Estimated by a model fitted to DFT

ML-estimated HSE06 hybrid DFT predicts that calcium incorporated on the zinc sublattice paired with barium incorporated on the zinc sublattice ($\mathrm{Ca_{Zn}}$–$\mathrm{Ba_{Zn}}$) in zinc-blende ZnS in F$\bar{4}$3m, No. 216 has a binding energy E$_b$ (isolated defects minus complex) for neutral defects of -0.02 eV.
surrogate HSE06 hybrid DFT gives calcium incorporated on the germanium sublattice paired with arsenic incorporated on the germanium sublattice ($\mathrm{Ca_{Ge}}$–$\mathrm{As_{Ge}}$) in rutile germanium oxide a binding energy E$_b$ (isolated defects minus complex) for ($\mathrm{As_{Ge}}$–$\mathrm{Ca_{Ge}}$)[-] from $\mathrm{As_{Ge}}$[+] + $\mathrm{Ca_{Ge}}$[2-] of 1.09 eV.
ML-predicted HSE06 hybrid DFT gives an interstitial cobalt atom paired with nitrogen incorporated on the oxygen sublattice ($\mathrm{Co_{i}}$–$\mathrm{N_{O}}$) in fluorite cerium(IV) oxide a binding energy E$_b$ (isolated defects minus complex) for ($\mathrm{N_{O}}$–$\mathrm{Co_{i}}$)[2-] from $\mathrm{N_{O}}$[-] + $\mathrm{Co_{i}}$[-] of 0.46 eV.
ML-predicted HSE06 hybrid DFT predicts that an interstitial cobalt atom paired with nitrogen on a lattice site ($\mathrm{Co_{i}}$–$\mathrm{N_{Si}}$) in diamond cubic silicon has a binding energy E$_b$ (isolated defects minus complex) for ($\mathrm{N_{Si}}$–$\mathrm{Co_{i}}$)[0] from $\mathrm{N_{Si}}$[-] + $\mathrm{Co_{i}}$[+] of 1.57 eV.
surrogate HSE06 hybrid DFT predicts that an interstitial cobalt atom paired with arsenic on a lattice site ($\mathrm{Co_{i}}$–$\mathrm{As_{C}}$) in carbon (C) in Fd$\bar{3}$m, No. 227 has a binding energy E$_b$ (isolated defects minus complex) for ($\mathrm{As_{C}}$–$\mathrm{Co_{i}}$)[+] from $\mathrm{As_{C}}$[+] + $\mathrm{Co_{i}}$[0] of 0.17 eV.
ML-predicted HSE06 hybrid DFT predicts that an interstitial oxygen atom paired with bismuth on a lattice site ($\mathrm{O_{i}}$–$\mathrm{Bi_{Ge}}$) in germanium-I has a binding energy E$_b$ (isolated defects minus complex) for neutral defects of 0.01 eV.
ML-HSE06 hybrid DFT gives niobium incorporated on the zinc sublattice paired with beryllium incorporated on the zinc sublattice ($\mathrm{Nb_{Zn}}$–$\mathrm{Be_{Zn}}$) in wurtzite zinc(II) oxide in P6$_3$mc, No. 186 a binding energy E$_b$ (isolated defects minus complex) for neutral defects of 0.14 eV.
ML-estimated HSE06 hybrid DFT predicts that Ag on Al's site next to Sr on Al's site in alpha-Al2O3 in R-3c has a binding energy E$_b$ (isolated defects minus complex) for ($\mathrm{Ag_{Al}}$–$\mathrm{Sr_{Al}}$)[0] from $\mathrm{Ag_{Al}}$[0] + $\mathrm{Sr_{Al}}$[0] of 1.05 eV.